ML-r2SCAN+SOC gives C2H8N2O3Pt (P212121) a k-linear spin-splitting coefficient of the valence band of 0.1196 eV Å. ML-hybrid DFT (HSE06) predicts that Cd₄TeSeS₂ (I4̄2m, tetragonal) has an index of refraction (n) of 2.44. ML-r2SCAN+rVV10 predicts that SrCa8As6 (R-3) has a hole eff. mass (c direction) of 0.181 m₀. ML-DFT (r2SCAN) predicts that CoPd₂Ga (P6̄m2, hexagonal) has an energy gain of the FM state over the most stable alternative spin configuration of -1 meV per magnetic atom. ML-DFT (r2SCAN) predicts that NIrTi₈ (P2₁2₁2, orthorhombic) has a magnitude of the spin polarisation of the Fermi-level density of states of 1.0 %. ML-DFT (r2SCAN) predicts that ZrRh₇Bi₂ (I4/mmm, tetragonal) has an interband ε2 at 1 eV of 51.8. ML-r2SCAN+D4 predicts that Ta₃K₂O₁₁ClF (Cmcm, orthorhombic) has a ρ of 5.42 g/cm^3. ML-hybrid DFT (HSE06) gives Sr₃Sc₂MoO₉ (P3̄m1, trigonal) an electronic polarizability of 24.9 Å³ per formula unit. ML-HSE06+SOC gives the AlAs₀.₈₇₅Sb₀.₁₂₅/GaP heterojunction, (001) orientation, at the in-plane lattice constant of GaAs a predicted Eg(GaP) of 1.57 eV. ML-DFT (r2SCAN) gives CaRhRuO6 (P-31c) a spin polarization at EF of 95 %. ML-DFT (r2SCAN) predicts that Cs5Ga2 (P4/mmm) has a R_min at the reflectivity dip of 27.8 %. ML-r2SCAN+rVV10 gives P63/mmc Mo2GaC(0001) on P63mc AlN(0001)A, fit 2 an interface dipole of 0.00 eV. ML-DFT (r2SCAN) predicts that HfAu2 (Pnnm) has an interband ε2 at 1 eV of 24.0. ML-r2SCAN+U+rVV10 and HSE06 predicts that CuTeCl₅ (Pca2₁, orthorhombic) has a wavenumber of the most intense infrared band of 267 1/cm. ML-r2SCAN+rVV10 predicts that C2/m CuAl(11-2) on P41212 TeO2(101) has an interface dipole of 0.13 eV. ML-DFT (r2SCAN) gives Sr2Pd4GeSb3 (P-4m2) a transverse wave speed cT of 1.72 km s⁻¹.